Al$_{3}$PtNb$_{3}$Si$_{2}$ (P$\bar{6}$2m); ML-r2SCAN; bare plasma frequency ω$_{pl}$ 2.60 eV
W (Pm-3n), dilute Sc solute; ML-r2SCAN; solution energy relative to the elemental solute 0.52 eV